Estimates for ideal, clean interfaces

Within ML-estimated r²SCAN+rVV10, I4/mcm Cr5B3(112) on R-3m MoB2(10-14) is found to have an interfacial work of separation of 5.55 J/m².